# Machine-learning estimates for known or invented materials

ML-r²SCAN+rVV10 with HSE06 band edges predicts that TiSe2/ML PdS2 (remark: this method failed a lab check) has a Schottky barrier Φn of 1.34 eV.
ML-r²SCAN+rVV10 predicts that a-Se78Si11Sn11 (remark: a learned potential made the glass) has a mass density ρm of 4.20 g/cm3.
ML-DFT (r2SCAN) predicts that the (10-11) surface of Hf2W3Zn [R-3m] has a surface energy of 2.73 J/m2.
ML-r²SCAN+rVV10 gives Hf(0001)/ML GaS a work of separation without relaxation of 5.47 J/m2.
ML-DFT (r2SCAN) predicts that Cs3RbAu4 [No. 229] (at T = 300 K) has an isotopically pure lattice thermal conductivity of 0.44 W m-1 K-1.
ML-DFT (r2SCAN) gives Ti3Ta on amorphous HfO2 with 7 O/nm² between them (remark: a learned potential made the glass; this method failed a lab check) an effective metal work function of 3.66 eV.
ML-r²SCAN+rVV10 gives I41/amd MoB(001) on F-43m CdSe(110) (remark: this method failed a lab check) a work of separation per unit area of 1.13 J/m2.
ML-r²SCAN+rVV10 with HSE06 band edges predicts that rhombohedral GeTe(11-20) covered by body-centered cubic K(110) (remark: this method failed a lab check) has a Schottky barrier Φn of 0.21 eV.
ML-r²SCAN+rVV10 with HSE06 band edges predicts that monolayer ZrSe2 on PdTe2 (remark: this method failed a lab check) has a Schottky barrier Φn of 0.26 eV.
ML-DFT (r2SCAN) gives Na8Hf12Mn2O35 [No. 26] an effective mass of holes of 4.5 m₀.
ML-r²SCAN+rVV10 gives Te10H12BrNO3 [No. 4] an average electron effective mass of 0.92 m₀.
ML-DFT (r2SCAN) gives Ag5TcO6 [No. 12] an effective mass of holes of 1.29 m₀.
ML-DFT (r2SCAN) predicts that LuAl3Ga6O12N2 [P1] has an estimated electronic band gap of 3.06 eV.
ML-DFT (r2SCAN) predicts that SnTb2Te4 [No. 10] has an ε_elec from r2SCAN of 10.6.
ML-DFT (r2SCAN) gives the (0001) surface of MgB2C [R-3m] a surface energy of 1.43 J/m2.
ML-DFT (r2SCAN) predicts that the (113) surface of Au6GaTe [P4/mmm] has a surface energy of 0.49 J/m2.
ML-DFT (r2SCAN) predicts that MgBe3Cd8Bi2PdO17 [P-1] has an average electron effective mass of 1.54 m₀.
ML-r²SCAN+rVV10 gives a-Zr0.67Si0.33O2 (remark: a learned potential made the glass) a mass density ρm of 4.41 g/cm3.
ML-DFT (r2SCAN) gives MoCrGaC [P-6m2] an estimated electronic band gap of 0.00 eV.
ML-r²SCAN with HSE06 band edges gives F on O's site in Sr2Zn2O2SeS [P3m1] (in the growth that favours it most) (remark: further charges may be stable) a defect formation enthalpy with the Fermi energy at midgap of 0.52 eV.
ML-r²SCAN+U gives the (010) facet of MgCr2O7 [No. 2] a VBM depth below vacuum of 8.60 eV.
ML-r²SCAN+rVV10 gives Im-3m Ra(100) on R-3m Bi2Te2S(0001) (remark: this method failed a lab check) a work of separation per unit area of 1.19 J/m2.
ML-r²SCAN, quasi-harmonic to first order predicts that V3Rh7 [Fmmm] has an αV/3 at 300 K (r2SCAN) of 8.8 ×10⁻⁶ K⁻¹.
ML-DFT (r2SCAN) gives AgYTi2O6 [No. 4] an estimated electronic band gap of 2.11 eV.